{"formula": "Li5Tb3PdS3F10", "sg": "C2/c", "xc": "ML-r2SCAN", "electronic permittivity": 3.83}
{"formula": "AgZrNbO5", "sg": "C2/c, No. 15", "xc": "ML-HSE06", "electronic permittivity": 4.38}